Estimates for ideal, clean interfaces

[ML-estimated r2SCAN+rVV10] Pm-3m PaIr3(100) on Pnma CoB(210): work of separation W_sep = 4.8 J/m^2
[ML-estimated r2SCAN+rVV10] MgPd(111) deposited on TbZn(111): work of separation W_sep = 2.9 J/m^2